{"formula": "Ga–In–Se glass (25 at.% Ga, 22 at.% In and 53 at.% Se)", "xc": "ML-r2SCAN+rVV10", "remark": "a learned potential made the glass", "ρ [g/cm³]": 5.32}
{"formula": "glassy Mo–B–C (74 at.% Mo, 14 at.% B and 12 at.% C)", "xc": "ML-r2SCAN meta-GGA", "remark": "a learned potential made the glass", "ρ [g/cm³]": 9.15}
{"formula": "glassy W–Co–Zr–Si (56 at.% W, 27 at.% Co, 6 at.% Zr and 11 at.% Si)", "xc": "ML-r2SCAN meta-GGA", "remark": "a learned potential made the glass", "ρ [g/cm³]": 14.64}
{"formula": "glassy Co–Fe–B–P (70 at.% Co, 3 at.% Fe, 21 at.% B and 6 at.% P)", "xc": "ML-r2SCAN meta-GGA", "remark": "a learned potential made the glass", "ρ [g/cm³]": 8.06}
{"formula": "amorphous Fe43Ni31B22W4", "xc": "ML-r2SCAN meta-GGA", "remark": "a learned potential made the glass", "ρ [g/cm³]": 8.43}
{"formula": "InSiZnOx glass (In:Si:Zn = 74:16:10)", "xc": "ML-r2SCAN+rVV10", "remark": "a learned potential made the glass", "ρ [g/cm³]": 6.10}
{"formula": "amorphous Sb11In33Se56", "xc": "ML-r2SCAN+rVV10", "remark": "a learned potential made the glass", "ρ [g/cm³]": 5.55}
{"formula": "amorphous Sb28As31Se41", "xc": "ML-r2SCAN+rVV10", "remark": "a learned potential made the glass", "ρ [g/cm³]": 5.10}
{"formula": "YZrOx glass (Y:Zr = 71:29)", "xc": "ML-r2SCAN+rVV10", "remark": "a learned potential made the glass", "ρ [g/cm³]": 5.23}
{"formula": "Si-Ge-O-N glass (cation ratio Si:Ge = 57:43, N/(N+O) = 0.37)", "xc": "ML-r2SCAN+rVV10", "remark": "a learned potential made the glass", "ρ [g/cm³]": 3.36}
{"formula": "PbZrSiOx glass (Pb:Zr:Si = 73:17:10)", "xc": "ML-r2SCAN+rVV10", "remark": "a learned potential made the glass", "ρ [g/cm³]": 7.28}
{"formula": "amorphous Ti33Y67", "xc": "ML-r2SCAN meta-GGA", "remark": "a learned potential made the glass", "ρ [g/cm³]": 4.44}
{"formula": "amorphous As22Ge6S72", "xc": "ML-r2SCAN+rVV10", "remark": "a learned potential made the glass", "ρ [g/cm³]": 2.70}
{"formula": "SiAlLaOx glass (Si:Al:La = 64:21:15)", "xc": "ML-r2SCAN+rVV10", "remark": "a learned potential made the glass", "ρ [g/cm³]": 3.10}
{"formula": "HfAlOx glass (Hf:Al = 68:32)", "xc": "ML-r2SCAN+rVV10", "remark": "a learned potential made the glass", "ρ [g/cm³]": 7.94}
{"formula": "BSiZrOx glass (B:Si:Zr = 59:37:4)", "xc": "ML-r2SCAN+rVV10", "remark": "a learned potential made the glass", "ρ [g/cm³]": 2.12}
{"formula": "amorphous Zn55Ga45 oxide", "xc": "ML-r2SCAN+rVV10", "remark": "a learned potential made the glass", "ρ [g/cm³]": 5.31}
{"formula": "AlTiBaOx glass (Al:Ti:Ba = 74:19:7)", "xc": "ML-r2SCAN+rVV10", "remark": "a learned potential made the glass", "ρ [g/cm³]": 3.53}
{"formula": "Si-La-O-N glass (cation ratio Si:La = 75:25, N/(N+O) = 0.65)", "xc": "ML-r2SCAN+rVV10", "remark": "a learned potential made the glass", "ρ [g/cm³]": 4.03}
{"formula": "amorphous Pb7Se76As17", "xc": "ML-r2SCAN+rVV10", "remark": "a learned potential made the glass", "ρ [g/cm³]": 4.63}
{"formula": "PSnZnOx glass (P:Sn:Zn = 44:30:26)", "xc": "ML-r2SCAN+rVV10", "remark": "a learned potential made the glass", "ρ [g/cm³]": 4.34}
{"formula": "ZnGeWSnOx glass (Zn:Ge:W:Sn = 45:27:17:11)", "xc": "ML-r2SCAN+rVV10", "remark": "a learned potential made the glass", "ρ [g/cm³]": 5.63}
{"formula": "Mo–B glass (46 at.% Mo and 54 at.% B)", "xc": "ML-r2SCAN meta-GGA", "remark": "a learned potential made the glass", "ρ [g/cm³]": 7.88}
{"formula": "Ge–As–Se glass (44 at.% Ge, 18 at.% As and 38 at.% Se)", "xc": "ML-r2SCAN+rVV10", "remark": "a learned potential made the glass", "ρ [g/cm³]": 4.80}